# ML estimates for known or invented materials

[ML-DFT (PBEsol)] WPt7 [I4/mmm], (116) surface: surface energy = 2.04 J/m^2
[ML-r2SCAN+rVV10] chromium (110)/tantalum hemicarbide (0001) (remark: this method failed a lab check): reversible work per unit area to separate the interface into two free surfaces = 5.08 J/m^2
[ML-r2SCAN+rVV10 with HSE06 band edges] Pt(111) on KCl(001) (rock salt structure): n-type barrier height = 3.73 eV
[ML-HSEsol] Mg2VCu3Al4 [P-42m]: predicted electronic band gap = 0.00 eV
[ML-r2SCAN+D3] amorphous silicon-arsenic-antimony-tellurium (14 at.% Si, 8 at.% As, 12 at.% Sb and 66 at.% Te) (remark: a learned potential made the glass): predicted band gap Eg excluding band-tail states = 1.10 eV
[ML-r2SCAN meta-GGA] NiGe3 [C2/m]: formation energy from the elements = -0.01 eV atom⁻¹
[ML-r2SCAN meta-GGA] Ba3Hf14N21 [P-3m1]: shear modulus = 64 GPa
[ML-r2SCAN+rVV10] Ba2MnO3 [Pnma], (111) surface: surface energy = 0.86 J/m^2
[ML-r2SCAN meta-GGA] V2Ga5 on InGaP2(110): interfacial energy = 0.96 J/m^2
[ML-r2SCAN with HSE06 band edges] YGa/O-terminated diamond (110) (remark: this method failed a lab check): n-type barrier height = 3.33 eV
[an ML model of a dielectric-dependent hybrid + SOC] potassium niobate/BaTi0.75Hf0.25O3 heterostructure, pseudomorphic on KNb0.75Sb0.25O3(001) (remark: this method failed a lab check): VBO (KNbO3 − BaHf0.25Ti0.75O3) = 0.08 eV
[ML-r2SCAN+U] NiFe2Ti3(NO4)6 [P1]: conduction-band effective mass = 21.3 m₀
[ML-r2SCAN meta-GGA] zinc chromate [P-1]: optical permittivity ε_opt = 3.96
[ML-r2SCAN+U] NiMn2SnO6 [R3], at 300 kelvin: isotopically pure κph = 10.3 W/m·K
[ML-r2SCAN+rVV10 with HSE06 band edges] tetragonal silver indium sulfide (110) grown on tetragonal nickel fluoride (110): VBO (AgInS2 − NiF2) = 2.52 eV
[ML-HSE06 with spin-orbit coupling] Cu3VTe3Se [R3m]: predicted electronic band gap = 1.05 eV